{"compound": "amorphous Sb20Te56S24", "method": "an ML model of a learned potential", "density [g/cc]": 5.31}
{"compound": "aluminum silicon oxynitride glass (Al0.66Si0.34O1.055N0.41)", "method": "an ML model of a learned potential", "density [g/cc]": 2.85}
{"compound": "amorphous Si50Ge45Ni5 oxynitride with 28% N", "method": "ML-r2SCAN with HSE06's shift", "remark": "a learned potential made the glass; this method failed a lab check", "estimated optical gap E_opt from Tauc extrapolation [eV]": 4.24}
{"compound": "glassy Au0.46Ta0.42Al0.12", "method": "ML-DFT-r2SCAN", "remark": "a learned potential made the glass", "ΔE_f [eV atom⁻¹]": -0.05}